Estimates, from a fitted model

Columns: ML-estimated forbidden gap [electron volts]; ML-estimated bulk modulus B [GPa]; ML-estimated microhardness [GPa]
Sr10Se16(Nb2S17)3: 1.7 28.5 1.90
Dy$_{0.8}$Bi$_{0.2}$Al$_3$S$_6$: 2.5 49.3 3.12
Hf$_2$PdS$_4$: 1.0 93 4.38
AsCa$_2$LaMo$_{0.75}$O$_{12}$W$_{1.25}$: 3.9 96 4.81
Sb$_{1.98}$Sc$_{0.02}$S$_3$: 1.7 27.5 0.90
Ag2CdSiS4: 2.7 61 1.94
As$_4$Eu$_3$S$_9$: 1.7 32.6 1.36
As$_2$CeLi$_2$: 0.74 50.0 3.74
GaTe0.75Se0.25: 1.5 35.1 0.87
Hg$_4$KSe$_{18}$Tb$_9$: 1.5 54 2.06
Zn$_{0.96}$Cd$_{0.04}$O: 3.1 138 4.55
Cs$_2$SnI$_{5.3}$Cl$_{0.7}$: 1.3 10.4 0.64
CuIn$_{0.76}$Al$_{0.24}$Se$_2$: 1.3 59 2.40
Ag$_4$O$_5$W: 2.1 73 2.34
GeSe$_{0.6}$S$_{0.4}$: 1.3 38.4 1.29
Y2Te3: 1.1 39.1 2.13
In$_{0.91}$Fe$_{0.09}$N: 1.2 143 8.6
BaO$_{10}$Re$_3$Y$_2$: 0.8 163 10.9
AuCs$_3$Se$_2$: 2.5 14.3 0.58
MgHgSn$_{1.25}$Si$_{0.75}$As$_4$: 0.8 63 3.72
Ba$_{1.3}$Ca$_{0.7}$YAg$_5$S$_6$: 1.9 57 1.58
CoLaO$_6$Te: 2.5 136 7.4
Ba$_2$B$_{0.99}$La$_{0.01}$NbO$_6$: 3.6 94 6.8
Na2SrGeSe4: 2.7 28.8 1.58
Ba$_{0.2}$Cu$_{0.8}$ZnO$_2$ (Pnma, #62): 1.8 111 6.2
BiI$_{0.32}$Br$_{0.68}$: 0.16 19.4 0.59
SrSm2Ge3S10: 2.6 47.8 3.18
In5SnSb3Se: 0.21 47.4 2.20
Cs5TaCdSn3S12: 2.6 18.0 1.55
CsP$_2$S$_6$Sb: 2.9 17.3 1.39
Bi0.9Dy0.1VO4: 2.7 80 4.24
OSeSrZn: 3.1 65 2.98